Machine-learning estimates, not calculations

[ML-estimated DFT-HSE06] GaN, defect pair of a Si-on-N substitution and a Sc-on-Ga substitution (SiN–ScGa) (remark: shallow levels aren't counted): transition level above valence band (0/-1) = 1.7 eV
[ML-predicted DFT-HSE06] 4H-CSi, defect pair of a S-on-C substitution and a F-on-C substitution (SC–FC) (remark: shallow levels aren't counted): transition level above valence band (+3/+2) = 1.85 eV
[ML-predicted DFT-HSE06] corundum (Al₂O₃), defect pair of a Sr-on-Al substitution and a Mn-on-Al substitution (SrAl–MnAl): binding energy (positive if they attract) (between neutral defects) = 2.01 eV
[ML-estimated DFT-HSE06] α-quartz O₂Si (P3₂21, trigonal), N hopping between interstitial positions, q = +1: migration barrier = 1.71 eV
[ML-estimated DFT-HSE06] Si, defect pair of Na in an interstitial position and Cr in an interstitial position (Naᵢ–Crᵢ) (remark: shallow levels aren't counted): transition level above valence band (+2/+1) = 0.66 eV
[ML-estimated DFT-HSE06] monoclinic HfO₂ (P2₁/c, monoclinic), defect pair of a P-on-O substitution and an Al-on-Hf substitution (PO–AlHf) (remark: shallow levels aren't counted): transition level below conduction band (+4/+2) = 3.41 eV
[estimated DFT-HSE06] monoclinic Ga₂O₃, defect pair of a Se-on-O substitution and an Al-on-Ga substitution (SeO–AlGa): binding energy (positive if they attract) (Al_Ga(0) + Se_O(+4) + 2 h⁺ → Al_Ga–Se_O(+6)) = 0.41 eV
[ML-DFT-HSE06] monoclinic HfO₄Zr (Pc, monoclinic), defect pair of a Mg-on-Zr substitution and a La-on-Zr substitution (MgZr–LaZr), modeled as an ordered alloy: binding energy (positive if they attract) (Fermi level at mid-gap) = -0.16 eV
[surrogate DFT-HSE06] monoclinic ZrO2 (P21/c), interstitial C next to interstitial F: binding energy (positive if they attract) (C_i(+1) + F_i(-1) → C_i–F_i(0)) = 0.75 eV
[ML-DFT-HSE06] α-quartz GeO₂, defect pair of interstitial O and a Zr-on-Ge substitution (Oᵢ–Zr_Ge): binding energy (positive if they attract) (between neutral defects) = 0.55 eV
[ML-estimated DFT-HSE06] c-In₂O₃, defect pair of a Na-on-In substitution and a Ga-on-In substitution (NaIn–GaIn): binding energy (positive if they attract) (between neutral defects) = 0.49 eV